Surrogate-model predictions

Sr2Nb2O7(010) grown on ZnF2(100)
functional: ML-predicted r2SCAN+rVV10
ideal work of separation (W_sep): 0.76 J/m2

TbMg(110) grown on RuSi(110)
functional: ML-predicted r2SCAN+rVV10
remark: this method failed a lab check: work of separation
ideal work of separation (W_sep): 3.2 J/m2

LaCu2(10-10) grown on RbSmO2(10-14)
functional: ML-predicted r2SCAN+rVV10
remark: this method failed a lab check: work of separation
ideal work of separation (W_sep): 0.99 J/m2

R-3m RbLuS2(0001) on P4/nmm BiOBr(001)
functional: ML-predicted r2SCAN+rVV10
ideal work of separation (W_sep): 0.31 J/m2

KZnF3(110) grown on Sc2Te3(001)
functional: ML-predicted r2SCAN+rVV10
ideal work of separation (W_sep): 0.98 J/m2

MoN(10-10) grown on bcc W(110)
functional: ML-predicted r2SCAN+rVV10
ideal work of separation (W_sep): 4.88 J/m2

KZnF3(100) grown on MgGeAs2(001)
functional: ML-predicted r2SCAN+rVV10
ideal work of separation (W_sep): 1.29 J/m2

MgBr2(0001) grown on BAs(110)
functional: ML-predicted r2SCAN+rVV10
ideal work of separation (W_sep): 0.25 J/m2

tetragonal YSi2(001) grown on BaPdS2(010)
functional: ML-predicted r2SCAN+rVV10
remark: this method failed a lab check: work of separation
ideal work of separation (W_sep): 0.59 J/m2

Ta3AlC2(0001) grown on PtCoO2(0001)
functional: ML-predicted r2SCAN+rVV10
ideal work of separation (W_sep): 7.46 J/m2

TiB2(0001) grown on monoclinic BiVO4(110)
functional: ML-predicted r2SCAN+rVV10
remark: this method failed a lab check: work of separation
ideal work of separation (W_sep): 3.72 J/m2

YGe3(010) grown on InGaSb2(001) [zincblende (100)]
functional: ML-predicted r2SCAN+rVV10
remark: this method failed a lab check: work of separation
ideal work of separation (W_sep): 1.68 J/m2

Ti2C(100) grown on ErSb(100)
functional: ML-predicted r2SCAN+rVV10
ideal work of separation (W_sep): 2.28 J/m2

P63/mmc AlTi4N3(0001) on Pnma IrGe(011)
functional: ML-predicted r2SCAN+rVV10
ideal work of separation (W_sep): 4.35 J/m2

hexagonal NbN(10-11) grown on Mo2C(111)
functional: ML-predicted r2SCAN+rVV10
ideal work of separation (W_sep): 4.3 J/m2

SrMoO3(110) covered by Sr(001)
functional: ML-predicted r2SCAN+rVV10
remark: this method has passed no lab check, and failed one on pairs that react
separation work: 1.39 J/m2

Sc5Si3(10-10) grown on AlAs(110)
functional: ML-predicted r2SCAN+rVV10
remark: this method failed a lab check: work of separation
ideal work of separation (W_sep): 2.09 J/m2

R-3m PtCoO2(11-20) on Im-3m Fe(110)
functional: ML-predicted r2SCAN+rVV10
ideal work of separation (W_sep): 3.23 J/m2

P63/mmc K3Sb(10-11) on Ibam SiSe2(110)
functional: ML-predicted r2SCAN+rVV10
ideal work of separation (W_sep): 0.37 J/m2

hexagonal NbN(10-10) grown on LaBi(100)
functional: ML-predicted r2SCAN+rVV10
ideal work of separation (W_sep): 1.42 J/m2

Nb3Si2(110) grown on Nb3Se4(10-10)
functional: ML-predicted r2SCAN+rVV10
ideal work of separation (W_sep): 2.12 J/m2

Zr(10-11) grown on VN(100)
functional: ML-predicted r2SCAN+rVV10
ideal work of separation (W_sep): 3.46 J/m2

ZrN(100) grown on VRh3(110)
functional: ML-predicted r2SCAN+rVV10
ideal work of separation (W_sep): 3.5 J/m2

P42/mnm Bi2MgO6(110) on C2/m MgV2O6(001)
functional: ML-predicted r2SCAN+rVV10
ideal work of separation (W_sep): 0.96 J/m2

Ti(0001) grown on Sr3BiN(110)
functional: ML-predicted r2SCAN+rVV10
remark: this method failed a lab check: work of separation
ideal work of separation (W_sep): 1.19 J/m2

Zr2Ni(110) grown on GaSb(100)
functional: ML-predicted r2SCAN+rVV10
remark: this method failed a lab check: work of separation
ideal work of separation (W_sep): 3.19 J/m2

YB4(001) grown on Sr3SnO(100)
functional: ML-predicted r2SCAN+rVV10
ideal work of separation (W_sep): 3.86 J/m2

P63/mmc V2AlC(10-10) on P63/mmc Ru(10-10)
functional: ML-predicted r2SCAN+rVV10
ideal work of separation (W_sep): 3.45 J/m2

OsSi(100) grown on CaIn2P2(0001)
functional: ML-predicted r2SCAN+rVV10
ideal work of separation (W_sep): 2.63 J/m2

Pt(001) on VC(001) (rock salt structure)
functional: ML-predicted r2SCAN+rVV10
remark: this method has passed no lab check, and failed one on pairs that react
separation work: 3.25 J/m2

layered boron nitride-structured BN(0001) covered by La(111)
functional: ML-predicted r2SCAN+rVV10
remark: this method failed its lab check
separation work: 0.33 J/m2

Pd(111) grown on monoclinic HfZrO4(001) [ferroelectric hafnia (100)]
functional: ML-predicted r2SCAN+rVV10
remark: this method failed a lab check: work of separation
ideal work of separation (W_sep): 1.41 J/m2